Calculated results with some random noise added

| Formula | Symmetry | Case | Theory | Result |
|---|---|---|---|---|
| diamond-cubic Ge | - | As–Bi defect pair (AsGe–BiGe) | approximate HSE | binding energy for p-type limit, EF = Ev (> 0 is attractive) 0.05 eV |
| bixbyite In2O3 | No. 206 | Ge–Zn defect pair (GeIn–ZnIn) | approximate HSE | donor ionization energy (+/0) 1.47 eV |
| 4H-SiC | - | P–Ti defect pair (PSi–TiSi) | approximate HSE | binding energy for P_Si^{+} + Ti_Si^{0} ⇌ (P_Si–Ti_Si)^{+} (> 0 is attractive) 0.35 eV |
| diamond cubic Si | Fd-3m | Ge on Si's site next to Te on Si's site | approximate HSE | double donor level (2+/+) above Ev 0.73 eV |